Task: estimate the ML-GW (G0W0@r²SCAN) result for Dy<sub>2</sub>S<sub>3</sub> (No. 12) (remark: 4f levels left out).
Answer: predicted energy gap 3.1 eV

Q: What does ML-HSE06 give for H<sub>27</sub>C<sub>22</sub>SNO<sub>5</sub> (No. 2)?
A: The predicted energy gap is 3.8 eV.

Q: What does ML-HSE06 give for TiZn2 (Fddd)?
A: The predicted energy gap is 0.0 eV.

Q: What does ML-HSE06 give for K<sub>2</sub>Ce<sub>4</sub>Na<sub>4</sub>S<sub>9</sub> (No. 2)?
A: The predicted energy gap is 2.8 eV.

Q: What does ML-HSE06 give for Sr<sub>7</sub>In<sub>2</sub>O<sub>10</sub> (No. 2)?
A: The predicted energy gap is 3.6 eV.

Task: estimate the ML-HSE06+D3 result for HfGeSe3 (R-3).
Answer: predicted energy gap 1.0 eV

Task: estimate the ML-HSE06 result for Fr4Rb5LiY2F16 (Pma2).
Answer: predicted energy gap 7.2 eV

Task: estimate the ML-HSE06 result for C<sub>5</sub>H<sub>6</sub>N<sub>2</sub>O<sub>4</sub> (No. 2).
Answer: predicted energy gap 4.0 eV

Q: What does ML-HSE06 give for In<sub>3</sub>VO<sub>7</sub> (No. 2)?
A: The predicted energy gap is 3.6 eV.

Task: estimate the ML-HSE06 result for BaSrMgTaS6 (F-43m).
Answer: predicted energy gap 0.0 eV

Q: What does ML-HSE06 give for La<sub>5</sub>Sn<sub>3</sub>S (No. 38)?
A: The predicted energy gap is 0.0 eV.

Task: estimate the ML-HSE06 result for Sr<sub>2</sub>Co(SeO<sub>3</sub>)<sub>2</sub>Cl<sub>2</sub> (No. 58).
Answer: predicted energy gap 4.8 eV

Task: estimate the ML-HSE06 result for SrFe<sub>4</sub>O<sub>7</sub> (No. 176).
Answer: predicted energy gap 3.4 eV

Task: estimate the ML-HSEsol result for Li<sub>3</sub>VSe<sub>4</sub> (No. 33).
Answer: predicted energy gap 2.1 eV

Q: What does an ML model of an optimally tuned hybrid with spin-orbit coupling give for Hg2Mg2TeSe3 (C2)?
A: The predicted energy gap is 1.8 eV.

Task: estimate the ML-HSE06 result for MgScSe (Cc).
Answer: predicted energy gap 0.0 eV

Q: What does ML-HSE06 give for Ac<sub>2</sub>Ti<sub>12</sub>N<sub>3</sub>O<sub>19</sub> (No. 38)?
A: The predicted energy gap is 0.6 eV.

Task: estimate the ML-HSE06 result for Cs<sub>2</sub>ZrTi<sub>2</sub>ZnS<sub>10</sub> (No. 14).
Answer: predicted energy gap 2.2 eV

Task: estimate the ML-G0W0 with spin-orbit coupling result for MgCd3Te3Se (Pm).
Answer: predicted energy gap 2.0 eV

Task: estimate the ML-HSE06 result for RbCaO<sub>2</sub> (No. 14).
Answer: predicted energy gap 4.3 eV

Task: estimate the ML-HSE06 result for CdAsSe2Br (C2/m).
Answer: predicted energy gap 1.5 eV

Q: What does ML-HSE06 give for FrMnMo<sub>2</sub>O<sub>8</sub> (No. 2)?
A: The predicted energy gap is 3.2 eV.

Task: estimate the ML-G0W0 with spin-orbit coupling result for TlCrP<sub>2</sub>S<sub>7</sub> (No. 5).
Answer: predicted energy gap 3.1 eV

Q: What does ML-HSE06 give for Na<sub>3</sub>PaSn<sub>2</sub>Te<sub>6</sub> (No. 12)?
A: The predicted energy gap is 1.3 eV.